Surrogate-model predictions

| Formula | Space group | System | Method | Remark | Result |
|---|---|---|---|---|---|
| Al2O3 | C2/m | I_int in the +1 charge state, θ-phase | ML-r2SCAN | - | migration barrier 0.36 eV |
| CuAu-I ordered InGaAs2 | P-4m2 | fluorine atom at an interstitial site beside molybdenum replacing a gallium atom, an ordered alloy | ML-HSE06 | - | E_B (neutral) 0.92 eV |
| Ge | Fd-3m | Sb_Ge–V_Ge pair with charge 0, diamond-cubic | ML-r2SCAN | - | energy barrier for diffusion (excluding formation) 0.92 eV |
| monoclinic HfO2 | - | substitutional Be on the Hf site with W at a site normally held by Hf as its nearest neighbour | ML-estimated HSE06 | shallow levels aren't counted | transition level above valence band (-2/-3) 5.31 eV |
| GeO2 | P42/mnm | substitutional Nb on the Ge sublattice diffusing with a Ge vacancy, q = -3, rutile | estimated r2SCAN | - | rate-limiting migration barrier 3.33 eV |
| wurtzite GaN | - | Al on Ga's site next to Ga on N's site | estimated HSE06 | shallow levels aren't counted | +4/+2 ionization level above the VBM 0.81 eV |
| cubic ZnSe | - | complex of a Fe_Zn substitution and a niobium atom occupying a zinc site | ML-predicted HSE06 | - | binding energy (positive if they attract) (Fermi level at mid-gap) 0.16 eV |
| cubic InP | F-43m | nearest-neighbour pair of the B-on-In substitution and a vacancy left by a missing In atom | estimated HSE06 | - | binding energy, neutral complex from neutral partners 0.16 eV |
| β-Si3N4 | - | interstitial K adjacent to an extra O atom between lattice sites | ML-predicted HSE06 | - | fixed-charge binding energy (q = +1) 0.62 eV |
| hexagonal La2O3 | - | substitutional Zr on the La sublattice beside F substituting for O | ML-predicted HSE06 | - | equilibrium binding energy at the conduction band's bottom 0.32 eV |
| HfSiO4 | - | +3 state of Co atom at an interstitial site, zircon-type | ML-predicted r2SCAN | - | activation energy for migration 0.94 eV |
| zinc-blende GaAs | F-43m | 1NN complex of a single P atom replacing As with one As atom in place of a host Ga atom | ML-predicted HSE06 | shallow levels aren't counted | +2/+1 thermodynamic level below the CBM 1.1 eV |
| rutile SnO2 | P42/mnm | C_O-H_i pair | ML-estimated HSE06 | - | complex binding energy with E_F at the conduction band's bottom 1.15 eV |
| GaP | F-43m | migration of interstitial S, zinc-blende, charge +2 | ML-predicted r2SCAN | - | kinetic barrier to long-range diffusion 1.35 eV |
| diamond cubic Si | Fd-3m | nearest-neighbour pair of the Cl_i defect and the Mn_i defect | surrogate HSE06 | shallow levels aren't counted | (+2/+1) level measured from the valence band maximum 0.51 eV |
| bixbyite In2O3 | - | nearest-neighbor pair of a Te_O substitution and Hf on the In site | estimated HSE06 | shallow levels aren't counted | +7/+5 thermodynamic level (from VBM) 0.4 eV |